According to ML-DFT-r2SCAN, LaTi6Cr4C3O8 in #119 has a mean linear thermal expansion at 300 K of 7 ppm/K.

At the ML-r2SCAN, quasi-harmonic to first order level, MoCoSi in #62 shows a mean linear thermal expansion at 300 K by r2SCAN of 7 10⁻⁶/K.

According to ML-DFT-r2SCAN, MnGe in #198 has a mean linear thermal expansion at 300 K of 27 ppm/K.

At the ML-r2SCAN, quasi-harmonic to first order level, AgTa7S14 in P63/m shows a mean linear thermal expansion at 300 K by r2SCAN of 14 10⁻⁶/K.

At the ML-DFT-r2SCAN level, Hf9AlSi4 in #140 shows a mean linear thermal expansion at 300 K of 7 ppm/K.

At the ML-DFT-r2SCAN level, WMo2C3 in #194 shows a mean linear thermal expansion at 300 K of 4 ppm/K.

At the ML-DFT-r2SCAN level, Ag8VNb7O24 in #146 shows a mean linear thermal expansion at 300 K of 10 ppm/K.

At the ML-r2SCAN, quasi-harmonic to first order level, Ni4AlSi3 in #146 shows a mean linear thermal expansion at 300 K by r2SCAN of 12 10⁻⁶/K.

According to ML-DFT-r2SCAN, TmOF in #129 has a mean linear thermal expansion at 300 K of 12 ppm/K.

At the ML-r2SCAN, quasi-harmonic to first order level, Sc4V2O9 in #165 shows a mean linear thermal expansion at 300 K by r2SCAN of 7 10⁻⁶/K.

At the ML-r2SCAN+rVV10, quasi-harmonic to first order level, Sn5Bi8TePd10 in #115 shows a mean linear thermal expansion at 300 K by r2SCAN of 12 10⁻⁶/K.

According to ML-DFT-r2SCAN, LaMg2ScAl2B16Au2 in #139 has a mean linear thermal expansion at 300 K of 8 ppm/K.

According to ML-DFT-r2SCAN, Nb3Se4 in P63/m has a mean linear thermal expansion at 300 K of 9 ppm/K.

At the ML-r2SCAN, quasi-harmonic to first order level, Gd3Mn2Rh2 in #164 shows a mean linear thermal expansion at 300 K by r2SCAN of 12 10⁻⁶/K.

According to ML-DFT-r2SCAN, Ho2O3 in #156 has a mean linear thermal expansion at 300 K of 8 ppm/K.

At the ML-r2SCAN, quasi-harmonic to first order level, La24Fe6Co9Ag10Pd16 in #1 shows a mean linear thermal expansion at 300 K by r2SCAN of 13 10⁻⁶/K.